Within ML-r2SCAN, a CsIn9As8Se2(001) slab [I-4m2] is found to have an ionization energy of 2.1 eV.